Surrogate-model predictions

Q: What does ML-r²SCAN+rVV10 give for I4/mmm Pt₂Si(112) on a F4̄3m GaN(110) substrate (remark: this method failed a lab check: work of separation)?
A: The ideal work of separation is 2.19 J/m2.

Task: estimate the ML-r²SCAN+rVV10 result for Pnma FeB(110) on a Fddd SrN₆(011) substrate (remark: this method failed a lab check: work of separation).
Answer: ideal work of separation 0.65 J/m2